Surrogate-model predictions

1. Cmcm BaPdS2(010) on top of Pnma GeS(100): ML-predicted r2SCAN+rVV10 ideal work of separation (W_sep) 0.5 J/m2
2. Fd-3m ScNi2(100) on top of R-3m NaYS2(0001): ML-predicted r2SCAN+rVV10 (remark: this method failed a lab check: work of separation) ideal work of separation (W_sep) 1.2 J/m2
3. Pmn21 Cu2MgSiS4(010) on C2221 Y3TaO7(110): ML-predicted r2SCAN+rVV10 ideal work of separation (W_sep) 0.9 J/m2
4. R-3m Th3N4(0001) on top of R-3m RbTmO2(0001): ML-predicted r2SCAN+rVV10 ideal work of separation (W_sep) 0.3 J/m2
5. Cmcm CrB(010) on top of Fm-3m PbSe(100): ML-predicted r2SCAN+rVV10 (remark: this method failed a lab check: work of separation) ideal work of separation (W_sep) 2.2 J/m2
6. P6/mmm HfB2(10-11) on P63/mmc MoTe2(0001): ML-predicted r2SCAN+rVV10 (remark: this method failed a lab check: work of separation) ideal work of separation (W_sep) 0.7 J/m2
7. P6/mmm ThIr5(10-10) on I41/a AgTcO4(101): ML-predicted r2SCAN+rVV10 (remark: this method failed a lab check: work of separation) ideal work of separation (W_sep) 2.8 J/m2
8. I4/mmm TiH2(101) on top of R-3c RhF3(01-12): ML-predicted r2SCAN+rVV10 (remark: this method failed a lab check: work of separation) ideal work of separation (W_sep) 2.4 J/m2